Surrogate-model predictions

Bi(0001) on ZnWO4(010) (wolframite structure) / ML-r2SCAN+rVV10 (remark: this method failed a lab check: a work of adhesion's change between two substrates) / ideal work of separation: 0.32 J/m^2
Nb4O5 (100) with a Ta (110) overlayer / ML-r2SCAN+rVV10 / ideal work of separation: 4.45 J/m^2